# Estimates from a network trained on simulations for known or invented materials

Crystal; Space group; System; Theory; Remark; Result
a-SiO₂/a-HfO₂ interface with Y–Eu oxide interlayer (cation ratio 75:25); -; -; ML-r²SCAN; "a learned potential made the glass; this method failed a lab check; the HfO2 is largely crystalline"; ΔV_th -0.406 V
ZnO(0001)–NiSi₂ interface; -; -; ML-r²SCAN; -; areal energy density of the interface -1.59 J m-2
SrFeF₄; I4/mcm; -; ML-r²SCAN+U; without LO-TO splitting; ω_max(Γ) 465 cm^-1
La₃HfTl₈; R3m; -; ML-r²SCAN; -; Drude plasma frequency 2.73 eV
La₆Co₂Pt; P-31m; -; ML-r²SCAN+rVV10; -; B_0 29.0 GPa
ordered Ba₀.₅Sr₀.₅MgIn; P-3m1; -; ML-GGA-PBEsol; -; predicted band gap 0.00 eV
Sc₃Sr in contact with amorphous ZrO₂, with 7 O/nm² at the interface; -; -; ML-r²SCAN; "a learned potential made the glass; this method failed a lab check"; effective work function of the metal on the dielectric 3.48 eV
β-(InₓGa₁₋ₓ)₂O₃ (x = 0.125)/β-Al₁.₂₅In₀.₂₅Ga₀.₅O₃, pseudomorphic on β-Ga₂O₃(010); -; -; an ML model of a dielectric-dependent hybrid + spin-orbit coupling; this method failed a lab check; valence-band offset (β-In₀.₂₅Ga₁.₇₅O₃ minus β-Al₁.₂₅In₀.₂₅Ga₀.₅O₃) 0.10 eV
CuPt2O6; P-31m; (0001) surface; ML-r²SCAN; -; E_vac − E_F 6.72 eV
Ag3AuCd; Cm; (010) surface; ML-r²SCAN; -; E_vac − E_F 4.38 eV
Ca₂BiPaO₆; R3; -; ML-r²SCAN; -; predicted band gap 3.24 eV
trigonal Ta₂C(0001)/hexagonal AlN(11-20) stack; -; -; ML-r²SCAN+rVV10 with HSE06 band edges; this method failed a lab check; electron injection barrier 2.32 eV